Machine-learning estimates for possibly hypothetical materials:

Calculations on Rb3K3Se4S2 (space group P-62m) with ML-r2SCAN yield a valence-band Fröhlich constant of 5.

With ML-r2SCAN, we obtain for Hg2CdZnS4 (space group I-42m) a valence-band Fröhlich constant of 1.2.

With ML-r2SCAN, we obtain for YTm3S6 (space group P2/c) a valence-band Fröhlich constant of 1.6.

With ML-r2SCAN, we obtain for Ag2Sc2SiS6 (space group Cc) a valence-band Fröhlich constant of 1.7.

With ML-r2SCAN, we obtain for Mg3(GaO3)As (space group P6_3/mmc) a valence-band Fröhlich constant of 2.3.

With ML-r2SCAN, we obtain for Ba2BiRuO6 (space group Fm-3m) a valence-band Fröhlich constant of 1.6.

Calculations on MgSe (magnesium selenide) (space group P6_3mc) with ML-r2SCAN+rVV10 and r2SCAN yield a valence-band Fröhlich constant of 1.7.

With ML-r2SCAN, we obtain for TaNb3SbSe3O20 (space group P-1) a valence-band Fröhlich constant of 6.

Calculations on Sc2ZrTe5 (space group Pnma) with ML-r2SCAN yield a valence-band Fröhlich constant of 0.5.

Calculations on CdB4O6F2 (space group P-1) with ML-r2SCAN yield a valence-band Fröhlich constant of 9.

Calculations on Ca6ZrO8 (space group Fm-3m) with ML-r2SCAN yield a valence-band Fröhlich constant of 5.

With ML-r2SCAN, we obtain for Rb2TiSi3O9 (space group P6_3/m) a valence-band Fröhlich constant of 7.

Calculations on KSc2Tl3Co2Cu8O14 (space group P2_1/c) with ML-r2SCAN+U yield a valence-band Fröhlich constant of 2.9.

Calculations on Rb2O (rubidium oxide) (space group R-3m) with ML-r2SCAN+rVV10 and r2SCAN yield a valence-band Fröhlich constant of 7.

Calculations on Sc16Co4ClO24F7 (space group C2/c) with ML-r2SCAN yield a valence-band Fröhlich constant of 8.

With ML-r2SCAN, we obtain for CaSbAsH4O8 (space group P-1) a valence-band Fröhlich constant of 9.

Calculations on ZrSnSe4 (space group Cmc2_1) with ML-r2SCAN+rVV10 and r2SCAN yield a valence-band Fröhlich constant of 0.7.

Calculations on Ba2Ca2Mg2AsN3 (space group Cmc2_1) with ML-r2SCAN+rVV10 and r2SCAN yield a valence-band Fröhlich constant of 1.8.

With ML-r2SCAN, we obtain for MgHgS2 (space group P3m1) a valence-band Fröhlich constant of 1.8.

With ML-r2SCAN+rVV10 and r2SCAN, we obtain for Cd2MgSbAs (space group Cmc2_1) a valence-band Fröhlich constant of 0.4.

With ML-r2SCAN, we obtain for RbClO3 (space group R3m) a valence-band Fröhlich constant of 9.

With ML-r2SCAN, we obtain for CdSnAsP (space group Cc) a valence-band Fröhlich constant of 0.15.

Calculations on Mg4B6O12Se (space group I-43m) with ML-r2SCAN yield a valence-band Fröhlich constant of 7.

With ML-r2SCAN+rVV10 and r2SCAN, we obtain for SnCu2Cl8 (space group C2/m) a valence-band Fröhlich constant of 5.

Calculations on Sr3Sn6O9N4 (space group P3) with ML-r2SCAN yield a valence-band Fröhlich constant of 9.

With ML-r2SCAN, we obtain for Mg2TeSe (space group P4/mmm) a valence-band Fröhlich constant of 1.7.

With ML-r2SCAN, we obtain for RbCa2(N3)5 (space group P2/c) a valence-band Fröhlich constant of 9.

Calculations on KHSeO4 (space group P2_1/c) with ML-r2SCAN yield a valence-band Fröhlich constant of 18.

Calculations on Ba2ZrTiGe2O10 (space group P-1) with ML-r2SCAN yield a valence-band Fröhlich constant of 6.

With ML-r2SCAN, we obtain for ThNb(PO4)3 (space group R3c) a valence-band Fröhlich constant of 9.

With ML-r2SCAN, we obtain for GeB2P2PbN8 (space group R3) a valence-band Fröhlich constant of 3.